Task: estimate the ML-DFT-r2SCAN result for Ba2OS [I-42d, no. 122].
Answer: Debye temperature ΘD based on the mean phonon frequency ⟨ω⟩ 296 K

Task: estimate the ML-r²SCAN+rVV10 with HSE06 band edges result for the trigonal SiO2(01-11)/CuInS2(101) interface.
Answer: CBO (film relative to the substrate) 3.4 eV

Task: estimate the ML-r²SCAN+rVV10 shifted to the HSE06 gap result for Zn14H12Cl3Br5Os [C2/c].
Answer: Abbe coefficient 14

Task: estimate the ML-DFT-r2SCAN result for Hf9Th3Bi12Te4 [P4mm].
Answer: ε2^inter(0.5 eV) 30

Task: estimate the ML-DFT-r2SCAN result for a neutral missing Ba atom (v_{Ba}) in BaAu2Bi2 [P2_1/m, no. 11] (Ba-rich regime).
Answer: net magnetic moment change Δμ 0.0 Bohr magnetons

Q: What does ML-r²SCAN+rVV10 give for Cs4Ti7Mn3S18O12 [Pmc21]?
A: The transverse speed of sound is 2.2 km/s.

Q: What does ML-DFT-HSE06 give for GaBi3O6 [P-1]?
A: The electronic polarizability αe is 22 Å³ per formula unit.

Task: estimate the ML-DFT-r2SCAN result for Bi4AlAu [P4/mcc, no. 124].
Answer: ρλ figure of merit along the worst transport axis 22 ×10⁻¹⁶ Ω m²

Q: What does ML-r²SCAN+rVV10 with HSE06 band edges give for Pd13Te3(100) on Na2O(110) (remark: this method failed a lab check)?
A: The φBp is 2.3 eV.

Task: estimate the ML-DFT-r2SCAN result for Pd21Ga8 [I4_1/a, no. 88].
Answer: single-crystal elastic constant C13 141 GPa

Q: What does ML-DFT-r2SCAN give for yttrium fluoride [P-3m1, no. 164]?
A: The refractive index anisotropy (Δn) is 0.02.

Q: What does ML-DFT-r2SCAN give for CaIn4Al5 [P4/mmm]?
A: The mean atomic volume is 22 Å³ per atom.

Q: What does ML-r²SCAN shifted to the HSE06 gap give for BaSc2Ni3PdO12 [P1, no. 1]?
A: The Abbe coefficient is 7.

Task: estimate the ML-r²SCAN+rVV10 result for a B13C2(0001)/Ti2GaN(0001) junction.
Answer: work function difference (film minus the substrate) 0.4 eV

Q: What does ML-r²SCAN shifted to the HSE06 gap give for LaMgVO5 [F-43m, no. 216]?
A: The energy at which direct absorption first reaches 10 per micrometre is 4.9 eV.

Q: What does ML-DFT-r2SCAN give for MgSc3Ni15Pt2 [Pc, no. 7]?
A: The daylight transmittance of a 10 nm film is 21 %.

Task: estimate the ML-r²SCAN+rVV10 and r²SCAN result for CsTmSe2 [R-3m, no. 166].
Answer: mean longitudinal optical phonon energy 23 meV

Task: estimate the ML-r²SCAN+U shifted to the HSE06 gap result for BiZnCoO5 [P21/c].
Answer: long-wavelength birefringence 0.16

Task: estimate the ML-r²SCAN+rVV10 result for Ag2GeSe2Te [P2_1/m, no. 11].
Answer: universal elastic anisotropy index 1.8

Task: estimate the ML-r²SCAN+rVV10 result for MgGaAlTe4 [I-4, no. 82].
Answer: mean phonon frequency 152 1/cm

Task: estimate the ML-DFT-r2SCAN result for Eu2V7B4Pt2O20 [Fm-3m, no. 225].
Answer: spin polarisation P(EF) 99 %

Task: estimate the ML-r²SCAN+rVV10 result for CsYS2 [P63/mmc].
Answer: predicted volume deformation potential of the minimum direct band gap 1.3 eV

Task: estimate the ML-r²SCAN+rVV10 with HSE06 band edges result for the Rb2HgO2(001)/OsSb2(010) interface.
Answer: CBO (film relative to the substrate) 2.5 eV

Task: estimate the ML-r²SCAN+rVV10 result for Rb3RhP2 [P4/mbm].
Answer: absorptive part ε2 of the interband dielectric function averaged from 800 to 2500 nm 4